Estimates, from a fitted model

# ML-estimated Debye temperature θ_D [K]; ML-estimated melting point [kelvin]; ML-estimated bulk modulus [GPa]
intermetallic GaCu | 340 760 110
SrGeP | 300 1417 51
iron germanide (Fe0.9Ge0.1) | 410 1486 140
MnGa3Li | 340 938 67
gallane (GaH3) | 260 233 9
intermetallic EuPt2Sn2 | 170 1578 100
intermetallic Y5InSn3 | 260 1935 66
molybdenum palladium germanide (MoPd2Ge) | 260 1441 190